β-Al1.25In0.5Ga0.25O3/β-Al0.75In0.25GaO3 on β-Al1.25In0.5Ga0.25O3(010); an ML model of a dielectric-dependent hybrid + SOC (remark: this method failed a lab check); conduction-band offset (β-Al0.75In0.25GaO3 minus β-Al1.25In0.5Ga0.25O3) 0.1 eV
tetragonal LaCoPH (P4/mmm), (101) facet; ML-DFT-r2SCAN; surface energy γ 1.1 J m⁻²
CuAu(101)–Hf-terminated orthorhombic perovskite-type SrHfO3(101) interface; ML-r2SCAN+rVV10 with HSE06 band edges; n-type Schottky barrier height 2.9 eV
CuPd(110)–olivine-type BeAl2O4(101) interface; ML-r2SCAN+rVV10 with HSE06 band edges; n-type Schottky barrier height 5.0 eV
glassy Si0.47Ge0.38Al0.15OxNy (N/(N+O) = 0.43); ML-r2SCAN+rVV10 (remark: a learned potential made the glass); per-atom formation energy -1.7 eV/atom
Y4CN3 (R-3m), (01-18) surface; ML-RPBE; energy of nitrogen adsorption with the revised Perdew–Burke–Ernzerhof (RPBE) functional -1.2 eV
K0.5Na0.5Nb0.75Sb0.25O3/CaSnO3 heterojunction (substrate: SrTiO3(001)); an ML model of a dielectric-dependent hybrid + SOC (remark: this method failed a lab check); conduction-band offset (CaSnO3 minus K0.5Na0.5Nb0.75Sb0.25O3) 1.3 eV
Sr-doped Ni at 700 K; ML-DFT-r2SCAN; grain boundary segregation free energy -2.2 eV
monoclinic CsTh2Sb3 (cesium thorium antimonide) (P2_1/m), (001) facet; ML-r2SCAN+rVV10; ionization energy 1.7 eV
Be3Bi2P4 (P-1); ML-r2SCAN+rVV10, quasi-harmonic to first order; average linear CTE at 300 K (r2SCAN) 8 10⁻⁶/K
triclinic Cs2Bi3SbIr10S22 (P1); ML-DFT-r2SCAN (remark: without LO-TO splitting); maximum zone-center phonon frequency (no LO-TO splitting) 415 cm⁻¹
Cs2Se3(010) on Ba2ZnO3(001); ML-r2SCAN+rVV10 with HSE06 band edges; valence-band offset (Cs2Se3 minus Ba2ZnO3) 0.9 eV
monolayer MoSi2N4 on Tl(10-10); ML-r2SCAN+rVV10; unrelaxed separation energy per unit area 0.3 J m⁻²
Ru(10-10)/As2Te3(100) junction; ML-r2SCAN+rVV10 (remark: this method failed a lab check); work of separation per unit area 2.9 J m⁻²
tetragonal SrHfN2 (strontium hafnium nitride) (P4/nmm), (001) facet; ML-DFT-r2SCAN; ionization energy 2.6 eV
Ba3MgNb2O9(0001) on Sm2O2S(0001); ML-r2SCAN+rVV10 with HSE06 band edges (remark: 4f levels left out); valence-band offset (Ba3MgNb2O9 minus Sm2O2S) -0.9 eV
glassy S60Ge20Ga11Se9; ML-DFT-HSE06 (remark: a learned potential made the glass); estimated energy gap excluding band tails 2.7 eV
amorphous SiO2/HfO2 with a mixed-oxide dipole layer (50% V, 50% Sc); ML-DFT-r2SCAN (remark: a learned potential made the glass; this method failed a lab check; the HfO2 is largely crystalline); gate threshold voltage shift -0.16 V
4H-SiC(000-1)/HfCo2 interface; ML-DFT-r2SCAN; γ_int 1.4 J m⁻²
trigonal Cu2CrAlO4 (copper chromium aluminum oxide) (P-3m1), (0001) facet, from the bulk band edges; ML-DFT-HSE06; ionization energy 5.0 eV
amorphous SiO2/HfO2 with a mixed-oxide dipole layer (75% Nb, 25% Tl); ML-DFT-r2SCAN (remark: a learned potential made the glass; this method failed a lab check; the HfO2 is largely crystalline); gate threshold voltage shift -0.43 V
Ac(111)/Hf2N2S(0001) junction; ML-r2SCAN+rVV10 (remark: this method failed a lab check); work of separation per unit area 2.0 J m⁻²
interface between crystalline MoC and a-Al2O3, with 4.5 O/nm² at the interface; ML-DFT-r2SCAN (remark: a learned potential made the glass; this method failed a lab check); WF_eff 4.5 eV
triclinic Ca3Ga3N5 (calcium gallium nitride) (P-1); ML-DFT-HSE06; estimated E_g 2.9 eV